However they are worded, all statements below give machine-learned estimates of the named method's results, not calculations or measurements. Some random noise has been added.

We report the ML-predicted r2SCAN meta-GGA best-site segregation energy for a single nitrogen interstitial placed at the Pd2Ge-on-Ge(111) interface (remark: an idealized interface) as about -1.1 eV.
ML-predicted r2SCAN meta-GGA | the C_i defect in the interfacial region of a-Al0.6Si0.4O1.7/Si(100) (remark: an idealized interface; a learned potential made the glass) | bulk-to-interface segregation energy | -1.7 eV
We report the ML-predicted r2SCAN meta-GGA solute segregation energy (energy with the dopant at its preferred interface site less that with it in the semiconductor) for the molybdenum interstitial at the interface between Ir and Ge(100) (remark: an idealized interface) as -3.11 eV.
The ML-predicted r2SCAN meta-GGA functional places the interfacial segregation energy (energy at the preferred interface site, taking the semiconductor interior as zero) for the boron-on-Ge substitution at the interface that Ge(111) forms with Ta (bcc) (remark: an idealized interface) at -1.0 eV.
In the case of the HfMo2/SiGe(100) interface with nitrogen at a site normally held by Si (remark: an idealized interface), the segregation energy (best interface site versus semiconductor bulk, negative values favour pile-up) from ML-predicted r2SCAN meta-GGA is about -2.38 eV.
ML-predicted r2SCAN meta-GGA predicts the best-site segregation energy for the O_i defect at the SiGe(100) face beneath a layer of a-Al0.6Hf0.4O1.7 (remark: an idealized interface; a learned potential made the glass) to be about -0.1 eV.
With the ML-predicted r2SCAN meta-GGA functional, the segregation energy (minimum dopant energy over interface sites minus its energy within the semiconductor) for aluminum on a host lattice site at the interface that Si(100) forms with Yb (fcc) (remark: an idealized interface) works out to -1.82 eV.
Going by ML-predicted r2SCAN meta-GGA, the best-site segregation energy (interface minus semiconductor interior) for a single titanium interstitial at the interface of YZn on Si(110) (remark: an idealized interface) should be -1.99 eV.
The table lists the ML-predicted r2SCAN meta-GGA minimum segregation energy (interface minus semiconductor interior, at the most favourable site) for tin at a site normally held by Si at the junction of RuO2 and Si(110) (remark: an idealized interface) as -1.0 eV.
With the ML-predicted r2SCAN meta-GGA functional, the energy of segregation (dopant at the optimal interface site minus dopant in the semiconductor) for a single molybdenum interstitial at the Si(100) face beneath a layer of Nb3Sn (relaxed from COD 1523423) (remark: an idealized interface) works out to -3.29 eV.
As for one boron atom in an interstitial position at the interface between Gd3Si5 and Ge(110) (remark: an idealized interface), the dopant segregation energy with ML-predicted r2SCAN meta-GGA comes out at about -3.51 eV.
If ML-predicted r2SCAN meta-GGA is used for an interface between CoSi2 and Si(110) containing beryllium occupying one Si site (remark: an idealized interface), the resulting segregation energy is -1.9 eV.
If ML-predicted r2SCAN meta-GGA is used for nitrogen on a host lattice site placed at the BaGe (relaxed from COD 2311050)-on-Si(111) interface (remark: an idealized interface), the resulting segregation energy per dopant atom is -2.9 eV.
The ML-predicted r2SCAN meta-GGA value of the best-site segregation energy for a single zirconium interstitial at the interface of Sc3Si5 (AlB2 type with ordered vacancies) on Si(100) (remark: an idealized interface) is -1.4 eV.
When interstitial lithium sitting between the Zr3Si2 (U3Si2 type) film and the Ge(111) surface (remark: an idealized interface) is treated with ML-predicted r2SCAN meta-GGA, the segregation energy (final minus initial energy as the dopant leaves the semiconductor interior for the best interface site) is about -1.3 eV.
According to ML-predicted r2SCAN meta-GGA, the interfacial segregation energy for interstitial lithium at the interface of Mo3Ge on Si(110) (remark: an idealized interface) equals -1.0 eV.
The predicted interfacial segregation energy (energy at the preferred interface site, taking the semiconductor interior as zero) for beryllium substituting for Si at the interface between PdSi (MnP type) and Si(110) (remark: an idealized interface), using ML-predicted r2SCAN meta-GGA, is about -1.4 eV.
In the case of substitutional tellurium at the buried interface of Ca5Ge3-covered Si(110) (remark: an idealized interface), the dopant segregation energy (positive if the dopant prefers the semiconductor interior to every interface site) from ML-predicted r2SCAN meta-GGA is -2.45 eV.
